Throughout this document, values are a machine-learned model's estimates of what the named functional would produce, not calculations or measurements. Some random noise has been added.

ML-predicted HSE06 binding energy of the added interstitial for one Na atom in an interstitial position attached to a dopant-vacancy complex of composition Al2V in diamond-cubic Ge (remark: all defects neutral): 1.37 eV.
The pair binding energy (neutral pair from neutral constituents, energy cost of separating the pair) obtained with ML-predicted HSE06 for a pair made of Mn on the Hf site and Sn on the Hf site in ferroelectric orthorhombic HfO2 is 0.7 eV.
Checked the ML-predicted r2SCAN dopant segregation energy (best interface site relative to the semiconductor interior, negative if the interface is preferred) for an interface between Ti (hcp) and Si(110) containing the Zn interstitial (remark: an idealized interface) and got -2.6 eV.
For the Ni-Cu pair (Ni(Hf)–Cu(i)) in hafnium silicate (I4_1/amd, no. 141), the ML-predicted HSE06 binding energy of the complex (neutral defects, positive = bound) is about 7.2 eV.
Q: What is the ML-predicted HSE06 neutral complex binding energy for the Cd_W substitutional defect as a nearest neighbour of the Mn_W substitutional defect in monolayer WSe<sub>2</sub>? A: about 0.9 eV.
For substitutional C at the interface of Si(110) with an overlayer of CuAl (remark: an idealized interface), ML-predicted r2SCAN gives the solute segregation energy (energy with the dopant at its preferred interface site less that with it in the semiconductor) as -0.7 eV.
The relaxed interfacial work of separation for Ta(110) on HfC(001) (rock salt structure) with N at 10.3 atoms per nm² between them (remark: not checked against measurements), according to ML-predicted r2SCAN, is about 1.5 J/m².
